{"compound": "Pt3In contact to Si(110), with Zn segregated at the interface", "method": "ML-r²SCAN", "interface energy [J/m2]": -1.0}
{"compound": "tetragonal Ac5 Ge1 Te4", "space_group": "I4/m, #87", "method": "ML-GGA-PBEsol", "heat of formation [eV/atom]": -1.4}